Calculated results with some random noise added

4H-SiC, B_Si-Ga_Si complex by approximate HSE06 -> binding energy for B_Si(0) + Ga_Si(0) → B_Si–Ga_Si(0) 0.32 eV
monoclinic HfO2 in P21/c, nearest-neighbor pair of a N atom at an interstitial site and a N interstitial by approximate HSE06 (remark: N_i can rearrange into a lower defect) -> binding energy evaluated at mid-gap 3.13 eV
wurtzite GaN, Fe on Ga's site next to Li on Ga's site by approximate HSE06 -> binding energy associated with Fe_Ga(0) + Li_Ga(-1) → Fe_Ga–Li_Ga(-1) 0.38 eV
diamond-cubic Ge in Fd-3m, complex of In substituting for Ge and S replacing a Ge atom by approximate HSE06 -> equilibrium binding energy at mid-gap 1.25 eV